Surrogate-model predictions

- Zr(0001) (P63/mmc)/Ba2ZnSb2(110) (Ibam) junction: surrogate r²SCAN+rVV10 (remark: this method failed a lab check: work of separation) work of separation 1.25 J/m²
- CaAg(001) (Cmcm)/LaSe(100) (Fm-3m) junction: surrogate r²SCAN+rVV10 work of separation 0.95 J/m²
- Ba2Nb5O9(001) (P4/mmm)/LaSe(100) (Fm-3m) junction: surrogate r²SCAN+rVV10 work of separation 2.4 J/m²
- Pm-3m BaNbO3(100) on P63/mmc Zr2InN(0001): surrogate r²SCAN+rVV10 work of separation 2.83 J/m²
- baddeleyite-structured ZrO2(111)/Ta(110) interface: surrogate r²SCAN+rVV10 (remark: this method failed a lab check: a work of adhesion's change between two substrates) work of separation 2.31 J/m²
- YSi2(11-20) (P6/mmm)/Cu(100) (Fm-3m) junction: surrogate r²SCAN+rVV10 work of separation 2.3 J/m²
- Fm-3m KBr(100) on Cmcm Gd3NbO7(010): surrogate r²SCAN+rVV10 work of separation 0.52 J/m²
- Sc5Ge3(10-10) (P63/mcm)/Si3N4(10-10) (P63/m) junction: surrogate r²SCAN+rVV10 (remark: this method failed a lab check: work of separation) work of separation 3.82 J/m²
- α-cristobalite-structured SiO2(101)/Ba(110) interface: surrogate r²SCAN+rVV10 (remark: this method failed a lab check: a work of adhesion's change between two substrates) work of separation 0.35 J/m²
- polar orthorhombic hafnia-structured ZrO2(110)/Sr(111) interface: surrogate r²SCAN+rVV10 (remark: this method failed a lab check: a work of adhesion's change between two substrates) work of separation 1.35 J/m²
- SrSn(010) (Cmcm)/InGaO3(11-20) (P63/mmc) junction: surrogate r²SCAN+rVV10 (remark: this method failed a lab check: work of separation) work of separation 1.57 J/m²
- I4/mcm TiSb2(101) on Fm-3m Ag(100): surrogate r²SCAN+rVV10 work of separation 1.6 J/m²
- PtCoO2(11-20) (R-3m)/Zr(0001) (P63/mmc) junction: surrogate r²SCAN+rVV10 work of separation 4.87 J/m²
- NbIr(100) (P4/mmm)/SiO2(001) (P41212) junction: surrogate r²SCAN+rVV10 (remark: this method failed a lab check: work of separation) work of separation 2.6 J/m²
- Cu(100) (Fm-3m)/SrZrO3(001) (Pnma) junction: surrogate r²SCAN+rVV10 (remark: this method failed a lab check: work of separation) work of separation 1.18 J/m²
- Ti2AlC(0001) (P63/mmc)/Cu2WS4(001) (I-42m) junction: surrogate r²SCAN+rVV10 (remark: this method failed a lab check: work of separation) work of separation 2.69 J/m²
- Bi2Te2S(0001) (R-3m)/CaAgAs(10-10) (P-62m) junction: surrogate r²SCAN+rVV10 work of separation 0.73 J/m²
- LuS(100) (Fm-3m)/FeNi3(110) (Pm-3m) junction: surrogate r²SCAN+rVV10 work of separation 2.53 J/m²
- Sr2Ta2O7(010) (Cmcm)/CeO2(110) (Fm-3m) junction: surrogate r²SCAN+rVV10 work of separation 1.93 J/m²
- MgCu2(110) (Fd-3m)/Ti(0001) (P63/mmc) junction: surrogate r²SCAN+rVV10 work of separation 3.66 J/m²
- WN(0001) (P-6m2)/Nb3Te(100) (Pm-3n) junction: surrogate r²SCAN+rVV10 work of separation 4.5 J/m²
- Nb3Au(100) (Pm-3n)/TmMg(100) (Pm-3m) junction: surrogate r²SCAN+rVV10 work of separation 3.45 J/m²
- Gd2BiO2(001) (I4/mmm)/VB2(10-12) (P6/mmm) junction: surrogate r²SCAN+rVV10 work of separation 2.95 J/m²
- Au(110) (Fm-3m)/RuO2(101) (P42/mnm) junction: surrogate r²SCAN+rVV10 work of separation 1.13 J/m²